Estimates, from a fitted model

compound | ML-estimated thermal conductivity κ [W m⁻¹ K⁻¹]
Sc0.02Al0.98N = 46.6
PrNi2P2 (I4/mmm) = 18.7
Cd0.53Hg0.47Te = 1.21
MnFeS = 3.70
AsHoS3 = 1.08
FePO3 (P21/c) = 3.59
GaP0.41Sb0.59 = 8.7
NiSb3 = 21.3
InV4Pd8 = 8.5
Zn0.13Hg0.87Te = 0.88
ErSr4B3O10 (Cm) = 1.59
Ba2Pd3S2 = 2.42
NbN2 (niobium dinitride) = 31.4
Eu3P2Se8 = 1.13
Sb10P3 = 5.1
K3Cu3Pb2F17 = 1.33
BiVSe4 (I41/amd) = 0.87
GdZnRh = 15.7
AgSe2Tl3 = 0.346
Y0.2Zr0.8O1.926 = 2.09
Si3N3.4874S0.2226O0.22 = 23.4
Mg2Ge0.44Si0.56 = 4.05
LiSmGeO4 (Pnma) = 3.15